## 0D cesium antimony iodide
ML-r2SCAN+SOC results
conduction spin splitting: 0.0 meV

## Sc4Nb2Zn2O13 [F-43m]
ML-r2SCAN+SOC results
conduction spin splitting: 0.0 meV

## KPrSiSn6S14 [P21]
ML-r2SCAN+SOC results
conduction spin splitting: 0.9 meV

## O9H19B10N [P-1]
ML-r2SCAN+SOC results
conduction spin splitting: 0.0 meV

## Ca16AuSi7O32 [Cm]
ML-r2SCAN+SOC results
conduction spin splitting: 0.1 meV

## Rb2NaScAs2O8 [P-1]
ML-r2SCAN+SOC results
conduction spin splitting: 0.0 meV

## CsSiPb3SO4F7 [P1]
ML-r2SCAN+SOC results
conduction spin splitting: 57.0 meV

## LaHI2Br [I4/m]
ML-r2SCAN+SOC results
conduction spin splitting: 0.0 meV

## Ba2HOCl [P3m1]
ML-r2SCAN+SOC results
conduction spin splitting: 0.0 meV

## C3H4ON2S [P-1]
ML-r2SCAN+SOC results
conduction spin splitting: 0.0 meV

## C19H13ClO2 [P21]
ML-r2SCAN+SOC results
conduction spin splitting: 0.0 meV

## Ba2TeS [P63/mmc]
ML-r2SCAN+SOC results
conduction spin splitting: 0.0 meV